Surrogate-model predictions

* Fm-3m NiSi2(110) on P63/mmc Ti2AlN(0001): ML-r2SCAN+rVV10 work of separation 4.47 J m⁻²
* cubic GeTe(110) covered by tetragonal Na2HgO2(110): ML-r2SCAN+rVV10 work of separation 0.49 J m⁻²
* trigonal CaMg2N2(0001) covered by hexagonal Er(0001): ML-r2SCAN+rVV10 (remark: this method failed a lab check: work of separation) work of separation 1.8 J m⁻²
* tetragonal Cu2CdGeTe4(110) covered by orthorhombic Cu2GeTe3(121): ML-r2SCAN+rVV10 (remark: this method failed a lab check: work of separation) work of separation 0.75 J m⁻²